# Estimates from a network trained on simulations for materials that may not exist (not calculations)

ML-r²SCAN+rVV10 run on triclinic Ni16H12Mn3N2O16 [P-1] finished: energy offset ΔE to the next same-spin valence band = 0.104 eV
ML-r²SCAN+U run on monoclinic manganese chromium oxide Mn3Cr3O8 [C2/c] finished: energy offset ΔE to the next same-spin valence band = 0.025 eV
ML-r²SCAN+rVV10 run on monoclinic CeSBr [P21/c] finished: energy offset ΔE to the next same-spin valence band = 0.000 eV
ML-r²SCAN+U run on tetragonal magnesium sodium chromium oxide Mg30NaCrO32 [P4/mmm] finished: energy offset ΔE to the next same-spin valence band = 0.041 eV
ML-DFT (r2SCAN) run on monoclinic PuV4Bi3AuO18 [C2/m] finished: energy offset ΔE to the next same-spin valence band = 0.088 eV
ML-r²SCAN+rVV10 run on monoclinic C5H3CuN5O2 [C2/c] finished: energy offset ΔE to the next same-spin valence band = 0.004 eV
ML-r²SCAN+U run on Ni2AlO2(InO3) [Pbam] finished: energy offset ΔE to the next same-spin valence band = 0.006 eV
ML-r²SCAN+rVV10 run on triclinic C8H10FeN4O6Se2 [P-1] finished: energy offset ΔE to the next same-spin valence band = 0.979 eV
ML-DFT (r2SCAN) run on cubic RbBaCrAt6 [F-43m] finished: energy offset ΔE to the next same-spin valence band = 0.015 eV
ML-DFT (r2SCAN) run on Na2IrF6 [P-6m2] finished: energy offset ΔE to the next same-spin valence band = 0.004 eV
ML-r²SCAN+U run on NaCeCl4 [I41/amd] finished: energy offset ΔE to the next same-spin valence band = 0.003 eV
ML-r²SCAN+U run on orthorhombic Mn10OH19 [Amm2] finished: energy offset ΔE to the next same-spin valence band = 0.096 eV
ML-r²SCAN+U+rVV10 run on tetragonal potassium silver cobalt chloride KAgCoCl4 [I-4] finished: energy offset ΔE to the next same-spin valence band = 0.053 eV
ML-r²SCAN+U run on monoclinic strontium ytterbium cobalt oxide SrYbCo4O7 [Cc] finished: energy offset ΔE to the next same-spin valence band = 0.009 eV
ML-r²SCAN+rVV10 run on CuIn2Cl8 [P21/c] finished: energy offset ΔE to the next same-spin valence band = 0.004 eV
ML-DFT (r2SCAN) run on Pu3HfZr2O12 [P4/nbm] finished: energy offset ΔE to the next same-spin valence band = 0.010 eV
ML-r²SCAN+rVV10 run on monoclinic Cu5(NH3)4(TiN)6 [P21/c] finished: energy offset ΔE to the next same-spin valence band = 0.024 eV
ML-r²SCAN+U run on Nb2Cr3Sb4N3O15 [Cm] finished: energy offset ΔE to the next same-spin valence band = 0.106 eV
ML-r²SCAN+rVV10 run on orthorhombic C8H12MnN2O4S [Pmc21] finished: energy offset ΔE to the next same-spin valence band = 0.011 eV
ML-DFT (r2SCAN) run on orthorhombic titanium vanadium oxide Ti2VO6 [Pmn21] finished: energy offset ΔE to the next same-spin valence band = 0.008 eV
ML-r²SCAN+rVV10 run on BaCu2SnSe4 [I222] finished: energy offset ΔE to the next same-spin valence band = 0.895 eV
ML-DFT (r2SCAN) run on hexagonal MnCN2 [P63/mmc] finished: energy offset ΔE to the next same-spin valence band = 0.002 eV
ML-r²SCAN+U run on Y6Al2V2Ni2O17 [P21/m] finished: energy offset ΔE to the next same-spin valence band = 0.005 eV
ML-r²SCAN+U run on monoclinic barium europium fluoride Ba2Eu3F10 [P21/c] finished: energy offset ΔE to the next same-spin valence band = 0.000 eV